A fitted model's guesses (not first-principles results).

[ML-r²SCAN with HSE06 band edges] ZrRu₂/BeTe(001) interface (remark: this method failed a lab check): n-SBH = 1.81 eV
[ML-r²SCAN with HSE06 band edges] V3Rh on β-Ga2O3(001) (remark: this method failed a lab check): n-SBH = 0.03 eV
[ML-r²SCAN with HSE06 band edges] ZrNi₂Ga/4H-SiC(0001) interface (remark: this method failed a lab check): n-SBH = 1.05 eV
[ML-r²SCAN with HSE06 band edges] CuS/Ge(110) interface (remark: this method failed a lab check): n-SBH = 0.50 eV
[ML-r²SCAN with HSE06 band edges] Ru2B3 on c-BN(001) (remark: this method failed a lab check): n-SBH = 3.14 eV
[ML-r²SCAN with HSE06 band edges] ZrNi₂Ga/ZnS(001) interface (remark: this method failed a lab check): n-SBH = 1.02 eV
[ML-r²SCAN with HSE06 band edges] HfB₂/Si(100) interface (remark: this method failed a lab check): n-SBH = 0.40 eV
[ML-r²SCAN with HSE06 band edges] YRh5 on ZnO(0001) (remark: this method failed a lab check): n-SBH = -0.42 eV
[ML-r²SCAN with HSE06 band edges] AuCu3 on InAlP2(001) (remark: this method failed a lab check): n-SBH = 1.19 eV
[ML-r²SCAN with HSE06 band edges] MoRh₃/InP(100) interface (remark: this method failed a lab check): n-SBH = 0.43 eV
[ML-r²SCAN with HSE06 band edges] YAg/β-Ga₂O₃(010) interface (remark: this method failed a lab check): n-SBH = 0.07 eV
[ML-r²SCAN with HSE06 band edges] Sr₅Si₃/6H-SiC(0001) interface (remark: this method failed a lab check): n-SBH = 0.80 eV
[ML-r²SCAN with HSE06 band edges] Ta₃B₄/GaSb(100) interface (remark: this method failed a lab check): n-SBH = 0.41 eV
[ML-r²SCAN with HSE06 band edges] Zr₂Si/O-terminated diamond(110) interface (remark: this method failed a lab check): n-SBH = 3.22 eV
[ML-r²SCAN with HSE06 band edges] TaV2 on BAs(001) (remark: this method failed a lab check): n-SBH = 1.03 eV
[ML-r²SCAN with HSE06 band edges] Au2Bi on β-Ga2O3(100) (remark: this method failed a lab check): n-SBH = 0.55 eV